# ML estimates for possibly hypothetical materials

ML-DFT-r2SCAN run on PbHf2F10 (space group C2/c) finished: predicted energy gap = 6.35 eV
ML-r2SCAN+U run on Na5VO(PO4)2 (space group Cmce) finished: electron band mass = 20.7 m₀
ML-DFT-r2SCAN run on Ca3CuAl3Si2 (space group P-62m) finished: bulk modulus K = 68 GPa
ML-DFT-r2SCAN run on W2NiPt8 (space group C2/m) finished: predicted energy gap = 0.00 eV
ML-DFT-r2SCAN run on Er3Mn4Sn4 (space group Immm) finished: ħω_p = 1.81 eV
ML-DFT-r2SCAN run on Sc (space group P63/mmc), dilute In solute finished: solution energy referenced to the solute's elemental chemical potential = -1.29 eV
ML-DFT-HSE06 run on Te24.3Y8.9Ti2.5O58.4N5.8 glass (remark: a learned potential made the glass) finished: predicted E_g (with band tails) = 3.39 eV
ML-DFT-r2SCAN run on Si18.1La15.5Sr8.4O38.3N19.7 glass (remark: a learned potential made the glass) finished: formation energy = -2.63 eV atom⁻¹